| Formula | Space group | Method | Electron effective mass [electron masses] |
|---|---|---|---|
| Ag1 Cr2 In1 O8 | Amm2 | ML-r²SCAN | 3.1 |
| Bi1 H1 O14 P4 Si1 | P-1 | ML-r²SCAN | 2.8 |
| Ag2 Cl1 I1 | I-42d | ML-r2SCAN+rVV10 | 0.261 |
| Hg2TeCl3 | P21/c | ML-r2SCAN+rVV10 | 0.86 |